Surrogate-model predictions

LaMg$_3$(111)/NaInS$_2$(10$\bar{1}$4) stack / ML-estimated r²SCAN+rVV10 (remark: this method failed a lab check: work of separation) / interfacial work of separation 1.76 J/m2
Fd-3m LaRu2(111) on Fm-3m YP(100) / ML-estimated r²SCAN+rVV10 / interfacial work of separation 1.58 J/m2
MoP(0001)/Pt$_2$Ge(10$\bar{1}$0) stack / ML-estimated r²SCAN+rVV10 / interfacial work of separation 4.41 J/m2
Pm-3m HfRu(100) on P63/mmc Cd(10-11) / ML-estimated r²SCAN+rVV10 / interfacial work of separation 3.21 J/m2
Pt(100)/tetragonal HfO$_2$(100) stack / ML-estimated r²SCAN+rVV10 (remark: this method failed a lab check: work of separation) / interfacial work of separation 1.53 J/m2
ZrN(100)/SrMg$_2$As$_2$(0001) stack / ML-estimated r²SCAN+rVV10 (remark: this method failed a lab check: work of separation) / interfacial work of separation 0.98 J/m2
CuNbO$_3$(110)/BaS(100) stack / ML-estimated r²SCAN+rVV10 / interfacial work of separation 0.96 J/m2
rhombohedral GeTe(11$\bar{2}$0)/ScN(100) stack / ML-estimated r²SCAN+rVV10 / interfacial work of separation 0.58 J/m2
Ra(110)/IrO$_2$(100) stack / ML-estimated r²SCAN+rVV10 / interfacial work of separation 3.45 J/m2
Im-3m Nb(110) on Fm-3m Al(111) / ML-estimated r²SCAN+rVV10 / interfacial work of separation 3.67 J/m2
Pm-3m TbHg(111) on R-3 MgTiO3(0001) / ML-estimated r²SCAN+rVV10 (remark: this method failed a lab check: work of separation) / interfacial work of separation 2.24 J/m2
Cmc21 BaMgF4(010) on Cmcm SnSe(010) / ML-estimated r²SCAN+rVV10 / interfacial work of separation 0.34 J/m2
Hf$_5$Si$_3$(0001)/Pt$_2$Te$_3$(0001) stack / ML-estimated r²SCAN+rVV10 / interfacial work of separation 2.13 J/m2
LaOCl(001) covered by Fe(110) / ML-estimated r²SCAN+rVV10 (remark: this method failed a lab check: a work of adhesion's change between two substrates) / interfacial work of separation 0.69 J/m2
Pt(100)/BaMoO$_3$(110) stack / ML-estimated r²SCAN+rVV10 / interfacial work of separation 2.09 J/m2
Sn(101)/NiSb(0001) stack / ML-estimated r²SCAN+rVV10 / interfacial work of separation 2.72 J/m2
PtIn$_2$(111)/LiZn(111) stack / ML-estimated r²SCAN+rVV10 / interfacial work of separation 2.02 J/m2
TiB$_2$(0001)/Zn$_2$V$_2$O$_7$(021) stack / ML-estimated r²SCAN+rVV10 (remark: this method failed a lab check: work of separation) / interfacial work of separation 4.4 J/m2
TiC(100)/Na(110) stack / ML-estimated r²SCAN+rVV10 / interfacial work of separation 1.04 J/m2
Co$_2$MnSi(211)/Ti$_2$GaN(0001) stack / ML-estimated r²SCAN+rVV10 / interfacial work of separation 4.67 J/m2
VTc(110)/Fe$_3$Al(110) stack / ML-estimated r²SCAN+rVV10 / interfacial work of separation 5.82 J/m2
WN(10$\bar{1}$2)/DyCl$_3$(010) stack / ML-estimated r²SCAN+rVV10 (remark: this method failed a lab check: work of separation) / interfacial work of separation 0.88 J/m2
KErS$_2$(0001)/Sr$_3$As$_4$(010) stack / ML-estimated r²SCAN+rVV10 / interfacial work of separation 0.58 J/m2
Nb(110)/Pd$_2$Si(10$\bar{1}$0) stack / ML-estimated r²SCAN+rVV10 / interfacial work of separation 4.03 J/m2